These calculated values have been blurred a little, so none is exact

Q: What does approximate HSE06 give for Mg on the Zr site paired with Mg at a Zr site in monoclinic ZrO2 (P21/c)?
A: The transition level above valence band (-2/-4) is 1.68 eV.

Q: What does approximate HSE06 give for the Sc_Si substitutional defect as a nearest neighbour of Mg substituting for Si in 4H-SiC?
A: The E(-2/-3) − E_VBM is 1.71 eV.

Task: estimate the approximate HSE06 result for a nearest-neighbor pair of a vacant O site and a Si_Al substitution in α-Al2O3 (remark: Si_Al–v_O can rearrange into a lower defect).
Answer: transition level above valence band (+2/+1) 3.13 eV